Machine-learning estimates, not calculations

Pm-3m ScRh3(100) on P-43m Cu3VS4(100) by ML-r2SCAN+rVV10 (remark: this method failed a lab check: work of separation) → interface separation energy 2.13 J/m²
P4/mbm YB4 (001) on Im-3m Na (111) by ML-r2SCAN+rVV10 → interface separation energy 2.12 J/m²